Within ML-RPBE, the (311) Sc₂Rh₆B surface (#225) is found to have a RPBE ΔE_ads(*O) of -0.87 eV. the (131) NiPt₅ surface (#65) was studied in ML-BEEF-vdW, on RPBE's structures, where its adsorption energy ΔE_H calculated with the BEEF-vdW functional equals -0.34 eV. the (011̄5) BaSrPt surface (#160) was studied in ML-RPBE, where its RPBE ΔE_ads(*H) equals -0.35 eV. Within an ML model of the study of adsorption in HSE06+D4 (starting from r2SCAN's structures), the (100) CaMg₃Zr₂H₉ surface (#221) is found to have a ΔE_O* (HSE06+D4) of -2.25 eV.